At the ML-HSE06 level, the (100) surface of K4SnTe2Se2 in Pnma (from the bulk band edges) shows an ionization potential (IP) of 4.51 eV.
According to ML-r²SCAN, TiVGe15P9Au17 in P4/mmm, No. 123 has an enthalpy of formation of -0.02 eV/atom.
At the ML-r2SCAN with HSE06 band edges level, Hf3Rh5/AlAs(001) (remark: this method failed a lab check) shows a barrier height ΦBn of 0.85 eV.
According to ML-r²SCAN, Sr2Mg14Ag3Sn8 in I-4m2, No. 119 has a bulk modulus B of 48.9 GPa.